Surrogate-model predictions

Formula & Space group & System & Method & Result \\
\hline
monoclinic HfO2 & - & Ti–Nb defect pair (TiHf–NbHf) & estimated HSE06 & E_bind (energy cost of separating the pair) for Nb_Hf′ + Ti_Hf′ -> (Nb_Hf–Ti_Hf)′′ -0.17 eV \\
4H-SiC & P63mc & Cl on C's site next to Pd on Si's site & estimated HSE06 & E_bind (energy cost of separating the pair) for E_F at the CBM 1.66 eV \\
monoclinic HfZrO4 & Pc, monoclinic & W–Cu defect pair (WHf–CuHf), atomically ordered alloy & ML-predicted HSE06 & E_bind (energy cost of separating the pair) for Cu_Hf′′′ + W_Hf′ -> (Cu_Hf–W_Hf)′′′′ -0.16 eV \\
h-BN & P63/mmc & Na on B's site next to interstitial H & ML-estimated HSE06 & E_bind (energy cost of separating the pair) for neutral defects 5.48 eV \\
ZB GaAs & - & Sn–Se defect pair (SnGa–SeAs) & ML-predicted HSE06 & E_bind (energy cost of separating the pair) for neutral defects 0.16 eV \\
alpha-quartz SiO2 & - & O–N defect pair (O_i–N_O) & surrogate HSE06 & E_bind (energy cost of separating the pair) for N_O′ + O_i^× -> (N_O–O_i)′ 1.98 eV \\
cubic MgO & Fm-3m, cubic & Li–Fe defect pair (Li_i–Fe_Mg) & estimated HSE06 & E_bind (energy cost of separating the pair) for Fe_Mg′ + Li_i^• + e⁻ -> (Fe_Mg–Li_i)′ 1.07 eV \\
theta-Al2O3 & C2/m, monoclinic & Ti–Cd defect pair (TiAl–CdAl) & ML-predicted HSE06 & E_bind (energy cost of separating the pair) for Cd_Al′ + Ti_Al^× -> (Cd_Al–Ti_Al)′ 0.13 eV \\
wurtzite GaN & P63mc, hexagonal & N–Cd defect pair (N_i–Cd_Ga) & surrogate HSE06 & E_bind (energy cost of separating the pair) for Cd_Ga^× + N_i^• -> (Cd_Ga–N_i)^• 1.33 eV \\
w-AlN & - & Mo–Mg defect pair (MoAl–MgAl) & ML-HSE06 & E_bind (energy cost of separating the pair) for E_F at the CBM -0.44 eV \\
monoclinic ZrO2 & P21/c & P on Zr's site next to Sc on Zr's site & ML-estimated HSE06 & E_bind (energy cost of separating the pair) for P_Zr^• + Sc_Zr′ -> (P_Zr–Sc_Zr)^× 0.4 eV \\
bixbyite In2O3 & Ia-3 & La on In's site next to W on In's site & surrogate HSE06 & E_bind (energy cost of separating the pair) for E_F at midgap 0.19 eV \\
cubic C & Fd-3m, cubic & Na–F defect pair (Na_i–F_i) & ML-HSE06 & E_bind (energy cost of separating the pair) for neutral defects 6.93 eV \\